formula & method & valence offset (film less substrate) [eV] \\
\hline
Fm-3m SrO(100) on P21/m ZrSe3(001) & ML-r²SCAN+rVV10 with HSE06 band edges & -0.13 \\
ZrSiO$_{4}$(100) [I4$_{1}$/amd]/InSe(0001) [P6$_{3}$/mmc] heterojunction & ML-r²SCAN+rVV10 with HSE06 band edges & -3.29 \\
Sr$_{3}$GeO(010) [Pnma]/Ta$_{3}$N$_{5}$(001) [Cmcm] heterojunction & ML-r²SCAN+rVV10 with HSE06 band edges & 2.22 \\
NaMgF$_{3}$(010) [Pnma]/ZnGa$_{2}$S$_{4}$(100) [I-4] heterojunction & ML-r²SCAN+rVV10 with HSE06 band edges & -1.63 \\